formula, theory, remark, formation energy E_f [eV atom⁻¹]
melt-quenched amorphous Si0.5Ti0.34Mg0.16O1.503N0.225, ML-r²SCAN+rVV10, a learned potential made the glass, -2.81
melt-quenched amorphous (Bi2O3)0.333(MgO)0.547(ZnO)0.12, ML-r²SCAN+rVV10, a learned potential made the glass, -1.87
melt-quenched amorphous Se50Ga25Ge25, ML-r²SCAN+rVV10, a learned potential made the glass, -0.34
amorphous Si54B19Hf19Zr8 oxide, ML-r²SCAN+rVV10, a learned potential made the glass, -3.06
melt-quenched amorphous (ZnO)0.78(Al2O3)0.13(SnO2)0.09, ML-r²SCAN+rVV10, a learned potential made the glass, -2.00
melt-quenched amorphous Mg11Sb37Se52 (at.%), ML-r²SCAN+rVV10, a learned potential made the glass, -0.35
amorphous Si32Hf31Y21La16 oxide, ML-r²SCAN+rVV10, a learned potential made the glass, -3.54
amorphous Fe35B28Co21Nb16, ML-DFT-r2SCAN, a learned potential made the glass, -0.07
amorphous B49Co26N17H8 at 2.817 g/cm³, ML-r²SCAN+rVV10, a learned potential made the glass, -0.07
melt-quenched amorphous (Bi2O3)0.68(Nb2O5)0.32, ML-r²SCAN+rVV10, a learned potential made the glass, -1.95
melt-quenched amorphous (TiO2)0.6(SrO)0.4, ML-r²SCAN+rVV10, a learned potential made the glass, -3.38
a-Fe43Co35B22 (at.%), ML-DFT-r2SCAN, a learned potential made the glass, 0.01
melt-quenched amorphous Ge13Si15Te29S43 (at.%), ML-r²SCAN+rVV10, a learned potential made the glass, -0.32
amorphous Hf0.34La0.33Zr0.26Mg0.07O0.88N0.59, ML-r²SCAN+rVV10, a learned potential made the glass, -2.82
amorphous Se62Ge24W14 oxide, ML-r²SCAN+rVV10, a learned potential made the glass, -1.44
melt-quenched amorphous (Al2O3)0.351(HfO2)0.554(ZrO2)0.095, ML-r²SCAN+rVV10, a learned potential made the glass, -3.48
"amorphous SiO2–ZnO–SrO (57 mol% SiO2, 30 mol% ZnO, 13 mol% SrO)", ML-r²SCAN+rVV10, a learned potential made the glass, -2.70
amorphous In68Sn21As7Hf4 oxide, ML-r²SCAN+rVV10, a learned potential made the glass, -1.87
melt-quenched amorphous Ge39B34S27 (at.%), ML-r²SCAN+rVV10, a learned potential made the glass, -0.08
melt-quenched amorphous (SiO2)0.788(B2O3)0.133(Li2O)0.048(Al2O3)0.03, ML-r²SCAN+rVV10, a learned potential made the glass, -2.87
amorphous Ni59Fe11Co7B23, ML-DFT-r2SCAN, a learned potential made the glass, -0.06
melt-quenched amorphous Si78C22 (density 2.487 g/cm³), ML-r²SCAN+rVV10, a learned potential made the glass, 0.26
melt-quenched amorphous (TiO2)0.522(Al2O3)0.242(BaO)0.236, ML-r²SCAN+rVV10, a learned potential made the glass, -3.31
melt-quenched amorphous Ag48Si12As40 (at.%), ML-r²SCAN+rVV10, a learned potential made the glass, 0.18